| compound | space group | theory | remark | result |
|---|---|---|---|---|
| Rh2Sn on ZnO(0001) | - | ML-r2SCAN with HSE06 band edges | this method failed a lab check | electron barrier -0.04 eV |
| single-layer ZrS3 contacted by TiS2 | - | ML-r2SCAN+rVV10 with HSE06 band edges | this method failed a lab check | electron barrier 1.20 eV |
| Ni2BeSi2 | P-3m1, No. 164 | ML-r2SCAN | - | bulk modulus 182 GPa |
| crystalline Mg on amorphous Al2O3 | - | ML-r2SCAN | a learned potential made the glass | unrelaxed work of separation 1.77 J/m² |